Ti2PdO6 (Pnnm) by ML-r²SCAN => static relative permittivity 74
Sc2AlN3 (Pmn21) by ML-r²SCAN and HSE06 => static relative permittivity 21.4
trigonal SrTe2O7 (No. 144) by ML-r²SCAN => static relative permittivity 11.6
monoclinic ordered TaSi0.5Sn1.5O5 (No. 13) by ML-r²SCAN and HSE06 => static relative permittivity 32.2
monoclinic TlFeF4 (No. 11) by ML-r²SCAN+U and HSE06 => static relative permittivity 14.2
Sr6Co3ScO12 (P1) by ML-r²SCAN+U, with HSE06's ε∞ => static relative permittivity 15.8
orthorhombic KCaCu2Pt2S6 (No. 19) by ML-B3LYP => static relative permittivity 12.3
Ca3V2O8 (I4122) by ML-HSE06 => static relative permittivity 11.9
K2PdP2 (Cmcm) by ML-r²SCAN and r²SCAN+rVV10 => static relative permittivity 10.8
cubic Ba2GaVO6 (No. 225) by ML-r²SCAN+U and HSE06 => static relative permittivity 57.8
orthorhombic HfGeTe4 (No. 36) by ML-r²SCAN and r²SCAN+rVV10 => static relative permittivity 16.7
monoclinic RaU(PO4)2 (No. 15) by ML-r²SCAN+U and HSE06 => static relative permittivity 11.0
hexagonal perovskite Ba5Nb4O15 by ML-HSE06 => static relative permittivity 61.1
BaSrTe2 (P4/mmm) by ML-r²SCAN and r²SCAN+rVV10 => static relative permittivity 11.3
orthorhombic Al2TlGaAs2P2 (No. 24) by ML-r²SCANh => static relative permittivity 12.4
monoclinic Sr2RhO3F (No. 11) by ML-r²SCAN+U and HSE06 => static relative permittivity 12.8